Approximate values from a learned model for known or invented materials.

[ML-hybrid DFT (HSE06)] Cs6Tl3Ag3As2P2 [P-1]: estimated E_gap = 1.20 eV
[ML-r2SCAN+rVV10] I4/mcm W5Si3(110) on I4/mmm Na4OI2(001) (remark: this method failed a lab check): work of separation per unit area = 0.57 J/m^2
[an ML model of a learned potential] amorphous Al48Se46Mg6 oxynitride with 33% N: mass density = 3.65 g cm⁻³
[ML-DFT (r2SCAN)] Sc2RhCu3 [R-3m], (10-14) surface: vacuum work function = 3.67 eV
[ML-r2SCAN+rVV10] 46.6Ta₂O₅–25.9K₂O–27.6SiO₂ glass (mol%) (remark: a learned potential made the glass): E_form = -2.92 eV per atom
[ML-r2SCAN+U+rVV10] YSb₃O₉ (1 0 1̄) [P2₁/m]: VBM depth below vacuum = 6.94 eV
[ML-r2SCAN+rVV10 with HSE06 band edges] Ga(010) bonded to Ti-terminated tetragonal perovskite-structured PbTiO₃(100): n-type Schottky barrier height = 0.82 eV
[ML-DFT (r2SCAN)] AlZrRu₂ (3 3 1) [Fm3̄m]: E_surf = 2.44 J/m^2